Surrogate-model predictions for real and hypothetical materials.

* Sc4AcN5 in P63/mmc: ML-r²SCAN predicted least direct gap 0.78 eV
* Hf6Mn2CrW3 in Pmma: ML-r²SCAN spin polarisation at Fermi level -7 %